Task: estimate the ML-r2SCAN result for Co$_{16}$Rh$_{15}$B (P-1).
Answer: Fermi-level spin polarization magnitude 52.2 %